Estimated by a model fitted to DFT

## Na (111) (Im-3m)/Ti3Al (0001) (P6_3/mmc)
ML-estimated r²SCAN+rVV10 results
ideal work of separation (W_sep): 1.3 J/m²

## Im-3m V(110) on Pnnm Pd2B(101)
ML-estimated r²SCAN+rVV10 results
ideal work of separation (W_sep): 4.6 J/m²

## YZn (100) (Pm-3m)/Co2Si (100) (Pnma)
ML-estimated r²SCAN+rVV10 results
ideal work of separation (W_sep): 4.4 J/m²

## BaTi2O5 (10-1) (C2)/SrZrO3 (001) (Pnma)
ML-estimated r²SCAN+rVV10 results
ideal work of separation (W_sep): 2.2 J/m²

## AgScSe2 (10-12) (P-3m1)/LaCuO2 (01-12) (R-3m)
ML-estimated r²SCAN+rVV10 results
ideal work of separation (W_sep): 0.9 J/m²

## Ag (100) (Fm-3m)/YbIn (111) (Pm-3m)
ML-estimated r²SCAN+rVV10 results
ideal work of separation (W_sep): 2 J/m²

## I4mm BaSrTi2O6(100) [perovskite (110)] on C2/m Ga2O3(100)
ML-estimated r²SCAN+rVV10 results
ideal work of separation (W_sep): 0.7 J/m²

## V6C5 (0001) (P3_112)/PbI2 (0001) (P6_3mc)
ML-estimated r²SCAN+rVV10 results
remark: this method failed a lab check: work of separation
ideal work of separation (W_sep): 0.6 J/m²

## VH2 (110) (Fm-3m)/NbGa3 (101) (I4/mmm)
ML-estimated r²SCAN+rVV10 results
ideal work of separation (W_sep): 2.5 J/m²

## Fd-3m Si(110) on R3m RbIO3(11-20)
ML-estimated r²SCAN+rVV10 results
ideal work of separation (W_sep): 2.2 J/m²

## BaPd (010) (Cmcm)/LaZn (111) (Pm-3m)
ML-estimated r²SCAN+rVV10 results
ideal work of separation (W_sep): 1.2 J/m²

## FePt (100) (P4/mmm)/RuO2 (110) (P4_2/mnm)
ML-estimated r²SCAN+rVV10 results
ideal work of separation (W_sep): 2.8 J/m²

## Ni (001)/tetragonal zirconia-structured HfO2 (001) stack
ML-estimated r²SCAN+rVV10 results
remark: this method failed a lab check: a work of adhesion's change between two substrates
separation work: 1.6 J/m²

## Ir2Si (010) (Pnma)/Ir (110) (Fm-3m)
ML-estimated r²SCAN+rVV10 results
ideal work of separation (W_sep): 5.1 J/m²

## P63/mmc NiSb(10-11) on I4/mmm Gd2BiO2(001)
ML-estimated r²SCAN+rVV10 results
ideal work of separation (W_sep): 2.4 J/m²

## R-3c TeO3(10-11) on I-42d SiO2(101)
ML-estimated r²SCAN+rVV10 results
ideal work of separation (W_sep): 2.9 J/m²